Estimates for ideal, clean interfaces

Within estimated r2SCAN+rVV10, the cubic BaZrO3(110)/tetragonal KrF2(112) interface is found to have a work per unit area to separate the interface into two free surfaces of 2.22 J/m^2.
Within estimated r2SCAN+rVV10, Fm-3m Au(110) on R-3m RbErO2(10-14) (remark: this method failed a lab check: work of separation) is found to have a work per unit area to separate the interface into two free surfaces of 0.88 J/m^2.